# Predictions of a model fitted to DFT for known or invented materials (not simulated directly)

Compound & Method & Remark & Modulus of elasticity in tension [GPa] \\
\hline
60.5ZnO–25.6GeO$_2$–11.3WO$_3$–2.6Ga$_2$O$_3$ glass (mol%) & ML-r²SCAN+rVV10 & a learned potential made the glass & 76 \\